# Machine-learning estimates for materials that may not exist (not first-principles results)

With ML-r²SCAN, we obtain for the (20-1) surface of monoclinic CaBiZnVO<sub>6</sub> in P2<sub>1</sub>/m an E<sub>vac</sub> − E<sub>VBM</sub> of 6.08 eV.
Calculations on the (010) surface of orthorhombic Na<sub>2</sub>BiNpSe<sub>4</sub> in Cmmm with ML-r2SCAN+rVV10 yield an E<sub>vac</sub> − E<sub>VBM</sub> of 3.97 eV.